Estimated by a model fitted to DFT

| Compound | Theory | Work of interfacial separation [J m-2] |
|---|---|---|
| film of orthorhombic Ba2ZnAs2(110) on fergusonite NdNbO4(22-1) | ML-predicted r2SCAN+rVV10 | 0.73 |